Approximate values: calculated results with some random noise added.

Next is magnesium-site titanium complexed with a hydrogen interstitial defect (Ti_Mg–H_i) in MgO (magnesium oxide) (Fm-3m), where approximate PBE0 puts the transition level above valence band (+2/+1) at 3.71 eV.
We report the approximate r2SCAN meta-GGA upper bound on the migration barrier (in all three dimensions) for Na migration by the interstitial mechanism in La2O3 (P-3m1, hexagonal, charge +1) as about 2.8 eV.
The approximate r2SCAN meta-GGA lowest energy found relative to the nearest pair (charge +2, 4.37 Å apart) for aluminum-site silicon complexed with aluminum-site zirconium (Si_Al–Zr_Al) in wurtzite AlN is about 0.0 eV.
We report the approximate HSE06 hybrid DFT binding energy (positive if they attract) (between neutral defects) for germanium-site boron complexed with a hydrogen interstitial defect (B_Ge–H_i) in zinc-blende Si0.5Ge0.5 (F-43m, an ordered alloy) as about 1.33 eV.
At the approximate HSE06 hybrid DFT level, the binding energy (positive if they attract) (between neutral defects) for magnesium-site boron complexed with magnesium-site scandium (B_Mg–Sc_Mg) in periclase (MgO) is 0.8 eV.
With exchange and correlation described by approximate HSE06 hybrid DFT, the segregation energy (from the interior of In0.5Al0.5As) for selenium substituted for arsenic at the interface of In0.5Al0.5As grown on In0.5Ga0.5As(001) (1.44×10¹⁴ per cm²) is -0.08 eV.
Applied to hafnium-site scandium (Sc_Hf) in ordered Hf0.5Zr0.5O2 (Pc, an ordered alloy) (remark: the host may rearrange around Sc_Hf(+1)), approximate HSE06 hybrid DFT gives the transition level above valence band (+1/0) as about 0.98 eV.
If you need the segregation energy (from the interior of Si0.5Ge0.5) for Cu as an interstitial at the interface of Si0.5Ge0.5 on Si(111) (1.95×10¹⁴ per cm²) (remark: another sort of site lies lower; the alloy is an ordered stand-in), approximate HSE06 hybrid DFT gives -0.15 eV.
Q: What is the approximate r2SCAN with HSE06 band edges hole barrier for the GaAs(001)/ScCu interface (remark: this method failed its lab check)? A: 1.18 eV.
According to approximate r2SCAN meta-GGA, the activation energy of diffusion for Vac_Ir-mediated Pd_Ir diffusion in Ir (Fm-3m, fcc) equals 3.8 eV.
[approximate HSE06 hybrid DFT] The energy relative to the main interface site (in place of As, in the interior of GaAs) for bismuth substituted for arsenic at the interface of Al0.25Ga0.75As grown on GaAs(001) (1.56×10¹⁴ per cm²) is about 0.00 eV.
The approximate HSE06 hybrid DFT result for the binding energy (positive if they attract) (Fe_Ga(0) + Li_Ga(-1) → Fe_Ga–Li_Ga(-1)) of gallium-site iron complexed with gallium-site lithium (Fe_Ga–Li_Ga) in wurtzite GaN (P63mc) is about -0.18 eV.
At the approximate r2SCAN+rVV10 with HSE06 band edges level, the electron barrier from the lower sheet into the upper for monolayer In2Se3-oct stacked on monolayer MoO3 (remark: unreliable, as it has next to no gap) is about 0.71 eV.
If approximate r2SCAN+rVV10 is used for P-3m1 Ti2O(0001) on P42/nmc Zn3P2(101) (remark: this method failed a lab check: work of separation), the resulting work of separation is about 2.81 J/m².
Question: For I41/amd YPO4(100) on P-3m1 TiS2(0001), what is the valence offset (film less substrate) in approximate r2SCAN+rVV10 with HSE06 band edges? Answer: -2.9 eV.
The entry for the InAs–GaSb heterointerface, (001) orientation, at the in-plane lattice constant of InP0.6875Sb0.3125 records the approximate HSE06 + spin-orbit coupling hole barrier from the first layer into the second as -0.4 eV.
Approximate HSE06 hybrid DFT metastable transition level below conduction band (+4/+3) for magnesium-site aluminum complexed with oxygen-site nitrogen (Al_Mg–N_O) in MgO (magnesium oxide) (Fm-3m) (remark: Al_Mg–N_O(+4) may not be converged): 5.7 eV.
System: Si on Al's site next to Si on Al's site in wurtzite AlN (P63mc) (remark: at or just beyond a band edge in HSE06); functional: approximate PBE0; transition level above valence band (0/-2): about 5.54 eV.
